## monoclinic AgRuO(AsO4) in C2/c
ML-HSE06+D3 results
estimated band gap: 1.80 eV

## monoclinic LiPdGaF6 in P21/c
ML-HSE06 results
estimated band gap: 3.92 eV

## triclinic Na2Sr2UGa6S14 in P1
ML-HSE06 results
estimated band gap: 2.74 eV

## Na2CaBr4 in I4/mmm
ML-HSE06 results
estimated band gap: 5.37 eV

## tetragonal Mg5In4Ga4Se17 in I-4
ML-HSE06 results
estimated band gap: 2.42 eV

## PbOsF7 in P-1
ML-HSE06 results
estimated band gap: 3.50 eV

## monoclinic Ag6Mo3Se4O8 in Cc
an ML model of an optimally tuned hybrid with spin-orbit coupling results
estimated band gap: 2.04 eV

## rhombohedral ordered K1.5Na0.5MoO4 in R3
ML-DD-r²SCANH with spin-orbit coupling results
estimated band gap: 8.36 eV